Surrogate-model predictions

Calculations on ThTe(100) deposited on RuSi(100) with surrogate r²SCAN+rVV10 (remark: this method failed a lab check: work of separation) yield a W_sep of 4.26 J m⁻².